ML-r2SCAN gives Au9 Ca2 Ga2 Ir4 Sn3 (P1) an elastic constant (C33) of 168 GPa.
ML-r2SCAN+rVV10 predicts that amorphous Ge–Sb–Te–Se (36 at.% Ge, 17 at.% Sb, 32 at.% Te and 15 at.% Se) (remark: a learned potential made the glass) has a mean coordination of 2.9.
ML-r2SCAN predicts that lead difluoride (P41212) has a hole Frohlich coupling of 6.9.
ML-r2SCAN+rVV10 predicts that Cr2 Sb3 Te1 Y6 (C2/m) has a least unscreened plasma energy over polarisations of 1.24 eV.